Q: What does ML-RPBE give for the (011) facet of La$_{3}$ZnAl$_{3}$ (C2/m)?
A: The adsorption energy of H by RPBE is -0.6 eV.

Q: What does ML-r2SCAN give for a dilute Mn impurity in Al (P6$_{3}$/mmc)?
A: The heat of solution from its element is -0.5 eV.

Task: estimate the ML-r2SCAN+rVV10 with HSE06 band edges result for monolayer MoS2 on NbS2 (remark: this method failed a lab check).
Answer: electron barrier 1.7 eV

Task: estimate the ML-r2SCAN+rVV10 with HSE06 band edges result for the cubic HfO$_{2}$ (110)/SnSe (010) (Cmcm) heterointerface, fit 2.
Answer: valence offset (film less substrate) -3.0 eV